Estimates for ideal, clean interfaces

{"formula": "Ce(001) on VB(101) (CrB structure)", "xc": "ML-predicted r²SCAN+rVV10", "remark": "this method has passed no lab check, and failed one on pairs that react", "ideal work of separation (W_sep) [J/m²]": 3.46}
{"formula": "trigonal HfSe2 (0001) grown on trigonal BaMg2As2 (0001)", "xc": "ML-predicted r²SCAN+rVV10", "separation work [J/m²]": 0.43}
{"formula": "L12 CuAu3 (111) grown on trigonal PtSe2 (0001)", "xc": "ML-predicted r²SCAN+rVV10", "separation work [J/m²]": 0.95}
{"formula": "Fm-3m ThSe(100) on Pbcn FeAl3Si2(001)", "xc": "ML-predicted r²SCAN+rVV10", "separation work [J/m²]": 2.23}
{"formula": "orthorhombic Pd3S (001) grown on cubic NaF (100)", "xc": "ML-predicted r²SCAN+rVV10", "remark": "this method failed a lab check: work of separation", "separation work [J/m²]": 0.46}
{"formula": "P63/mmc Na3Sb(10-10) on P-3m1 La2O3(0001)", "xc": "ML-predicted r²SCAN+rVV10", "separation work [J/m²]": 0.47}
{"formula": "bcc Ta (110) grown on spinel ZnCr2O4 (110)", "xc": "ML-predicted r²SCAN+rVV10", "remark": "this method failed a lab check: work of separation", "separation work [J/m²]": 3.2}
{"formula": "α-MoGe2 (101) grown on orthorhombic Ge2ON2 (110)", "xc": "ML-predicted r²SCAN+rVV10", "remark": "this method failed a lab check: work of separation", "separation work [J/m²]": 1.86}
{"formula": "tetragonal CoPt (100) grown on cubic LaRu2 (111)", "xc": "ML-predicted r²SCAN+rVV10", "separation work [J/m²]": 3.6}
{"formula": "fcc Ni (111) grown on AuCu3-type TmIn3 (100)", "xc": "ML-predicted r²SCAN+rVV10", "separation work [J/m²]": 3.03}
{"formula": "B2 YAg (110) grown on hexagonal TaB2 (10-11)", "xc": "ML-predicted r²SCAN+rVV10", "separation work [J/m²]": 2.7}
{"formula": "hexagonal V2AlC (0001) grown on orthorhombic BaNb2O6 (010)", "xc": "ML-predicted r²SCAN+rVV10", "remark": "this method failed a lab check: work of separation", "separation work [J/m²]": 2.13}
{"formula": "Fm-3m PbTe(100) on Im-3 IrSb3(110)", "xc": "ML-predicted r²SCAN+rVV10", "separation work [J/m²]": 0.88}
{"formula": "Ta2Si (101) with a Cu (111) overlayer", "xc": "ML-predicted r²SCAN+rVV10", "remark": "this method has passed no lab check, and failed one on pairs that react", "ideal work of separation (W_sep) [J/m²]": 3.47}
{"formula": "Fm-3m LiI(100) on P4/nmm BiOF(001)", "xc": "ML-predicted r²SCAN+rVV10", "separation work [J/m²]": 0.45}
{"formula": "rhombohedral CaGa2As2 (10-14) grown on rhombohedral Ba2PCl (0001)", "xc": "ML-predicted r²SCAN+rVV10", "separation work [J/m²]": 0.46}
{"formula": "MAX-phase Ti2AlN (0001) grown on tetragonal RbAlF4 (100)", "xc": "ML-predicted r²SCAN+rVV10", "remark": "this method failed a lab check: work of separation", "separation work [J/m²]": 0.67}
{"formula": "hexagonal Mg (10-11) grown on kagome CoSn (20-21)", "xc": "ML-predicted r²SCAN+rVV10", "separation work [J/m²]": 1.91}
{"formula": "NiSi (011) with a Ca (111) overlayer", "xc": "ML-predicted r²SCAN+rVV10", "remark": "this method has passed no lab check, and failed one on pairs that react", "ideal work of separation (W_sep) [J/m²]": 2.65}
{"formula": "hexagonal Nb5N6 (0001) grown on CsCl-type HoHg (111)", "xc": "ML-predicted r²SCAN+rVV10", "separation work [J/m²]": 3.34}
{"formula": "orthorhombic Cu2GeTe3 (101) grown on rhombohedral RbDyO2 (0001)", "xc": "ML-predicted r²SCAN+rVV10", "remark": "this method failed a lab check: work of separation", "separation work [J/m²]": 0.37}
{"formula": "Cmcm TaB(010) on Fm-3m NiSi2(111)", "xc": "ML-predicted r²SCAN+rVV10", "separation work [J/m²]": 4.41}
{"formula": "R-3m PtCoO2(0001) on I4/mmm RbAgO(110)", "xc": "ML-predicted r²SCAN+rVV10", "remark": "this method failed a lab check: work of separation", "separation work [J/m²]": 1.58}
{"formula": "F-43m BeS(100) on P42/nmc ZrO2(100)", "xc": "ML-predicted r²SCAN+rVV10", "separation work [J/m²]": 1.97}
{"formula": "Pmmn Cu3Al(100) on Pm-3m AuZn(100)", "xc": "ML-predicted r²SCAN+rVV10", "separation work [J/m²]": 2.66}
{"formula": "hexagonal NbSe2 (0001) grown on cubic Mg2Sn (111)", "xc": "ML-predicted r²SCAN+rVV10", "remark": "this method failed a lab check: work of separation", "separation work [J/m²]": 0.96}
{"formula": "Fm-3m AgBr(111) on R-3m KErS2(0001)", "xc": "ML-predicted r²SCAN+rVV10", "separation work [J/m²]": 0.96}
{"formula": "tetragonal CuAu (101) grown on tetragonal TmOI (001)", "xc": "ML-predicted r²SCAN+rVV10", "remark": "this method failed a lab check: work of separation", "separation work [J/m²]": 0.45}
{"formula": "cubic ZnS (110) grown on cubic SrO (100)", "xc": "ML-predicted r²SCAN+rVV10", "separation work [J/m²]": 0.7}
{"formula": "C15 MgCu2 (100) grown on anti-Ruddlesden-Popper Ca4P2O (001)", "xc": "ML-predicted r²SCAN+rVV10", "remark": "this method failed a lab check: work of separation", "separation work [J/m²]": 1.38}
{"formula": "hexagonal PdTe (10-10) grown on tetragonal Cu2ZnGeSe4 (001)", "xc": "ML-predicted r²SCAN+rVV10", "remark": "this method failed a lab check: work of separation", "separation work [J/m²]": 0.5}
{"formula": "cubic ScSb (100) grown on cubic BaO (100)", "xc": "ML-predicted r²SCAN+rVV10", "remark": "this method failed a lab check: work of separation", "separation work [J/m²]": 0.55}